Surrogate-model predictions

- rhombohedral Sb(01-15) grown on tetragonal BaNb4O6(001): estimated r²SCAN+rVV10 work of separation (WoS) 0.73 J m⁻²
- orthorhombic ZrGe2(010) grown on cubic YAg(100): estimated r²SCAN+rVV10 work of separation (WoS) 3.29 J m⁻²
- Fm-3m Ag(100) on Pm-3n Mo3Ge(110): estimated r²SCAN+rVV10 work of separation (WoS) 2.8 J m⁻²
- cubic ErMg(100) grown on trigonal Sm2O2Se(01-11): estimated r²SCAN+rVV10 (remark: this method failed a lab check: work of separation) work of separation (WoS) 2.49 J m⁻²
- cubic Pd(111) grown on orthorhombic GeAsSe(001): estimated r²SCAN+rVV10 (remark: this method failed a lab check: work of separation) work of separation (WoS) 1.59 J m⁻²
- cubic Pt(111) grown on rhombohedral YOF(0001): estimated r²SCAN+rVV10 (remark: this method failed a lab check: work of separation) work of separation (WoS) 0.56 J m⁻²
- cubic NbO(100) grown on triclinic Nb2Se9(001): estimated r²SCAN+rVV10 (remark: this method failed a lab check: work of separation) work of separation (WoS) 2.67 J m⁻²
- cubic VN(100) grown on hexagonal MnSb(10-10): estimated r²SCAN+rVV10 work of separation (WoS) 0.85 J m⁻²
- rhombohedral NaLuS2(10-14) grown on orthorhombic CaH2(011): estimated r²SCAN+rVV10 work of separation (WoS) 0.8 J m⁻²
- cubic V3Sn(100) grown on orthorhombic CuSe2(010): estimated r²SCAN+rVV10 work of separation (WoS) 2.89 J m⁻²
- cubic MgSe(100) grown on cubic KTaO3(110): estimated r²SCAN+rVV10 work of separation (WoS) 0.92 J m⁻²
- cubic Li(111) grown on hexagonal Li3P(10-10): estimated r²SCAN+rVV10 (remark: this method failed a lab check: work of separation) work of separation (WoS) 0.83 J m⁻²
- cubic HfW2(110) grown on hexagonal Ti2GaN(0001): estimated r²SCAN+rVV10 work of separation (WoS) 4.58 J m⁻²
- Fd-3m Ge(111) on P63mc PbI2(0001): estimated r²SCAN+rVV10 work of separation (WoS) 0.3 J m⁻²
- cubic VIr3(100) grown on hexagonal Sm(0001): estimated r²SCAN+rVV10 work of separation (WoS) 4.34 J m⁻²
- Pnma TiB(001) on F-43m CdS(100): estimated r²SCAN+rVV10 (remark: this method failed a lab check: work of separation) work of separation (WoS) 2.82 J m⁻²
- Immm V3B4(001) on P-4m2 InGaSb2(001) [zincblende (100)]: estimated r²SCAN+rVV10 (remark: this method failed a lab check: work of separation) work of separation (WoS) 2.7 J m⁻²
- cubic LuMg(100) grown on hexagonal Er(0001): estimated r²SCAN+rVV10 work of separation (WoS) 2.32 J m⁻²
- Pnma YFeO3(001) on I4/mmm Na2HgO2(110): estimated r²SCAN+rVV10 work of separation (WoS) 1.09 J m⁻²
- F-43m SiC(111)B on P-3m1 ZrS2(0001): estimated r²SCAN+rVV10 work of separation (WoS) 0.7 J m⁻²
- P4/mmm NbIr(101) on R-3c CaCO3(10-14): estimated r²SCAN+rVV10 (remark: this method failed a lab check: work of separation) work of separation (WoS) 1.13 J m⁻²
- hexagonal Ru2B3(10-12) grown on cubic HfIr3(100): estimated r²SCAN+rVV10 work of separation (WoS) 5.57 J m⁻²
- trigonal SrMg2Sb2(0001) grown on tetragonal ZnF2(101): estimated r²SCAN+rVV10 work of separation (WoS) 0.91 J m⁻²
- I4/m Hf5Te4(110) on P63/mmc Er(10-10): estimated r²SCAN+rVV10 work of separation (WoS) 1.72 J m⁻²
- monoclinic Al2O3(100) grown on monoclinic SrAl4O7(100): estimated r²SCAN+rVV10 work of separation (WoS) 0.81 J m⁻²
- tetragonal AgGaTe2(101) grown on cubic KBr(110): estimated r²SCAN+rVV10 work of separation (WoS) 0.24 J m⁻²
- orthorhombic BaPd(010) grown on rhombohedral TlSbTe2(11-20): estimated r²SCAN+rVV10 (remark: this method failed a lab check: work of separation) work of separation (WoS) 1.26 J m⁻²
- cubic LuS(100) grown on orthorhombic ScAlN2(010) [wurtzite (10-10)]: estimated r²SCAN+rVV10 (remark: this method failed a lab check: work of separation) work of separation (WoS) 1.34 J m⁻²
- F-43m InP(110) on Pm-3m Sr3BiN(110): estimated r²SCAN+rVV10 work of separation (WoS) 0.78 J m⁻²
- cubic YAg(111) grown on cubic Pt(100): estimated r²SCAN+rVV10 work of separation (WoS) 4.45 J m⁻²
- orthorhombic YGe(001) grown on cubic BaMoO3(100): estimated r²SCAN+rVV10 work of separation (WoS) 2.22 J m⁻²
- tetragonal Pt2Si(100) grown on cubic Ba2MgWO6(110): estimated r²SCAN+rVV10 (remark: this method failed a lab check: work of separation) work of separation (WoS) 1.37 J m⁻²